Output of a DFT surrogate for possibly hypothetical materials:

## Cu with Mg in solid solution (600 K)
ML-r²SCAN results
free energy of segregation to grain boundaries: -0.46 eV

## Co with La in solid solution (600 K)
ML-r²SCAN results
free energy of segregation to grain boundaries: -1.98 eV

## Ag with Br in solid solution (600 K)
ML-r²SCAN results
free energy of segregation to grain boundaries: -0.53 eV

## Ta in Al at 800 K
ML-r²SCAN results
free energy of segregation to grain boundaries: -0.31 eV

## Ag with Sn in solid solution (700 K)
ML-r²SCAN results
free energy of segregation to grain boundaries: -0.14 eV

## Pt with Sc in solid solution (550 K)
ML-r²SCAN results
free energy of segregation to grain boundaries: -0.17 eV

## La in Al at 500 K
ML-r²SCAN results
free energy of segregation to grain boundaries: -1.82 eV

## Mo with Co in solid solution (450 K)
ML-r²SCAN results
free energy of segregation to grain boundaries: -1.08 eV

## Ru with Au in solid solution (700 K)
ML-r²SCAN results
free energy of segregation to grain boundaries: -0.69 eV

## Ti with Pd in solid solution (800 K)
ML-r²SCAN results
free energy of segregation to grain boundaries: -0.32 eV

## Ni with Zn in solid solution (600 K)
ML-r²SCAN results
free energy of segregation to grain boundaries: -0.17 eV

## Cu with Br in solid solution (900 K)
ML-r²SCAN results
free energy of segregation to grain boundaries: -1.09 eV

## Ga in Ti at 550 K
ML-r²SCAN results
free energy of segregation to grain boundaries: -0.24 eV

## Al with La in solid solution (800 K)
ML-r²SCAN results
free energy of segregation to grain boundaries: -1.79 eV

## Mo with Tc in solid solution (650 K)
ML-r²SCAN results
free energy of segregation to grain boundaries: -0.36 eV

## Mo with B in solid solution (500 K)
ML-r²SCAN results
free energy of segregation to grain boundaries: -2.97 eV

## Rh in Mo at 600 K
ML-r²SCAN results
free energy of segregation to grain boundaries: -1.25 eV

## Au with Be in solid solution (850 K)
ML-r²SCAN results
free energy of segregation to grain boundaries: -0.52 eV

## Rh with Zr in solid solution (650 K)
ML-r²SCAN results
free energy of segregation to grain boundaries: -0.55 eV

## Pd with Al in solid solution (600 K)
ML-r²SCAN results
free energy of segregation to grain boundaries: -0.17 eV

## Pd in Al at 900 K
ML-r²SCAN results
free energy of segregation to grain boundaries: -0.36 eV

## Mg in Ti at 800 K
ML-r²SCAN results
free energy of segregation to grain boundaries: -0.17 eV

## Cu with F in solid solution (850 K)
ML-r²SCAN results
free energy of segregation to grain boundaries: -0.90 eV

## Ag with I in solid solution (800 K)
ML-r²SCAN results
free energy of segregation to grain boundaries: -0.60 eV

## P dissolved in Co (hcp) at 650 K
ML-r²SCAN results
free energy of segregation to grain boundaries: -0.78 eV

## Pd with Mn in solid solution (850 K)
ML-r²SCAN results
free energy of segregation to grain boundaries: -0.01 eV

## Ru with Tc in solid solution (750 K)
ML-r²SCAN results
free energy of segregation to grain boundaries: -0.09 eV

## Cu with P in solid solution (500 K)
ML-r²SCAN results
free energy of segregation to grain boundaries: -0.88 eV

## Cu with F in solid solution (700 K)
ML-r²SCAN results
free energy of segregation to grain boundaries: -0.92 eV

## Tl in Au at 600 K
ML-r²SCAN results
free energy of segregation to grain boundaries: -0.38 eV

## Ni with Re in solid solution (400 K)
ML-r²SCAN results
free energy of segregation to grain boundaries: -0.16 eV

## Cu with Au in solid solution (900 K)
ML-r²SCAN results
free energy of segregation to grain boundaries: -0.32 eV